{"formula": "PaAg2K2Se4 (1 0 1) surface", "sg": "C2/m", "case": "from the bulk band edges", "xc": "ML-r2SCAN+rVV10", "VBM depth below vacuum [eV]": 3.84}
{"formula": "Pd(001) in contact with MgTiO3(0001)", "xc": "ML-r2SCAN+rVV10 with HSE06 band edges", "E_c − E_F at the interface [eV]": 2.52}
{"formula": "Ni3LaB", "sg": "P4mm", "xc": "ML-r²SCAN", "intrinsic resistivity at 300 K [μΩ·cm]": 18.6}
{"formula": "Ga16NiSi31", "sg": "C2", "xc": "ML-r²SCAN", "enthalpy of formation [eV per atom]": -0.02}